Zn9P4H4S (P-1) | ML-r²SCAN+rVV10 | electron effective mass m* 0.35 mₑ
Li3Sr2US6(100) slab (C2/m, monoclinic), from the bulk band edges | ML-r²SCAN+rVV10 | valence band maximum below the vacuum level 4.73 eV
P2SbO6F (Imma, orthorhombic) | ML-HSE06 with spin-orbit coupling where it matters, over all directions | electron effective mass m* 1.25 mₑ
amorphous Si80Sn20 oxynitride with 65% N | ML-r2SCAN (remark: a learned potential made the glass) | DC dielectric constant 9.9
Ge3Te2S12(01-12) slab (R-3, rhombohedral) | ML-r2SCAN | valence band maximum below the vacuum level 6.04 eV
BaAg2MgV2O8 (P-3, trigonal), Dy on the Ba site | ML-HSE06 (remark: further charges may be stable; 4f levels left out) | donor level (0/1+) above Ev 3.16 eV
bismuth trioxide (Bi2O3) (Fd-3m, cubic), Pd on the O site | an ML model of the study of a defect (r²SCAN+rVV10, against HSE06's band edges) (remark: further charges may be stable) | E_f(defect) at EF = (EV + EC)/2 for the most favorable chemical potentials 2.28 eV
La2O3(0001) with an Au(111) overlayer | ML-r²SCAN+rVV10 with HSE06 band edges | ΦBn 3.20 eV
Li2FeAlO4 (P-3m1, trigonal) | ML-r²SCAN+U (remark: without LO-TO splitting) | highest Γ-point phonon frequency 704 cm⁻¹
Ba5MgGa2 (I4/mcm) | ML-r2SCAN | ħω_p 1.55 eV
Mo3Re on amorphous HfO2 | ML-r2SCAN (remark: a learned potential made the glass; this method failed a lab check) | effective metal work function 3.86 eV
Bi solute in Cu at 450 K | ML-r2SCAN | ΔG_seg (bulk → GB) -1.05 eV
Ba4NiGa3 (Amm2, orthorhombic), neutral Ba vacancy, Ba-rich | ML-r2SCAN | energy of formation 1.37 eV
Bi3NbO7(110) slab (P-1, triclinic) | ML-r2SCAN | valence band maximum below the vacuum level 4.80 eV
glassy Fe0.48Bi0.27B0.19C0.06 | ML-r2SCAN (remark: a learned potential made the glass) | mass density 8.40 g/cm3
Ir(100)/single-layer WS2 contact | ML-r²SCAN+rVV10 | energy per unit area to separate the interface into unrelaxed slabs 1.66 J/m2